Estimated by a model fitted to DFT

| Crystal | Method | Remark | Result |
|---|---|---|---|
| hexagonal Tc (10-10)/rhombohedral CaCO3 (10-14) junction | ML-r2SCAN+rVV10 | this method failed a lab check: work of separation | work per unit area to separate the interface into two free surfaces 0.9 J/m2 |
| cubic ScSb (100)/cubic La (100) junction | ML-r2SCAN+rVV10 | - | work per unit area to separate the interface into two free surfaces 1.7 J/m2 |
| monoclinic BiSe2 (10-1)/wurtz-stannite Cu2HgSiSe4 (010) junction | ML-r2SCAN+rVV10 | - | work per unit area to separate the interface into two free surfaces 0.5 J/m2 |
| P-3m1 ZrTe2(0001) on Fm-3m Ir(111) | ML-r2SCAN+rVV10 | - | work per unit area to separate the interface into two free surfaces 1.3 J/m2 |
| cubic TiW (100) [bcc (100)]/monoclinic TaAs2 (10-1) junction | ML-r2SCAN+rVV10 | - | work per unit area to separate the interface into two free surfaces 3.4 J/m2 |
| MAX-phase Ti2GaN (0001)/orthorhombic Pd7Se4 (100) junction | ML-r2SCAN+rVV10 | - | work per unit area to separate the interface into two free surfaces 4.2 J/m2 |
| β-W (110)/cuprite Cu2O (110) junction | ML-r2SCAN+rVV10 | this method failed a lab check: work of separation | work per unit area to separate the interface into two free surfaces 4 J/m2 |
| rhombohedral IrF3 (10-11)/orthorhombic SrSi6N8 (100) junction | ML-r2SCAN+rVV10 | - | work per unit area to separate the interface into two free surfaces 2.8 J/m2 |
| cubic RbH (110)/orthorhombic InGaN2 (100) [wurtzite (11-20)] junction | ML-r2SCAN+rVV10 | - | work per unit area to separate the interface into two free surfaces 1.2 J/m2 |
| Pm-3m CuAu3(100) on I4/mmm MoSi2(110) | ML-r2SCAN+rVV10 | - | work per unit area to separate the interface into two free surfaces 3.1 J/m2 |
| hexagonal Nb3Se4 (11-20)/orthorhombic Cu3Sn (001) junction | ML-r2SCAN+rVV10 | - | work per unit area to separate the interface into two free surfaces 0.6 J/m2 |
| I4/mcm Ta2Ni(110) on I4/mcm Hf2Si(101) | ML-r2SCAN+rVV10 | - | work per unit area to separate the interface into two free surfaces 4.6 J/m2 |
| Ca (111) deposited on TiAl-ended Ti3AlC (001) | ML-r2SCAN+rVV10 | this method has passed no lab check, and failed one on pairs that react | reversible work per unit area to separate the interface into two free surfaces 1.5 J/m2 |
| hexagonal YB2 (10-10)/rhombohedral Sb (0001) junction | ML-r2SCAN+rVV10 | - | work per unit area to separate the interface into two free surfaces 2.1 J/m2 |
| hexagonal Nb3Se4 (10-10)/AlB2-type YSi2 (11-20) junction | ML-r2SCAN+rVV10 | - | work per unit area to separate the interface into two free surfaces 1.3 J/m2 |
| cubic Mg2Ge (111)/cubic ZnSe (110) junction | ML-r2SCAN+rVV10 | - | work per unit area to separate the interface into two free surfaces 0.6 J/m2 |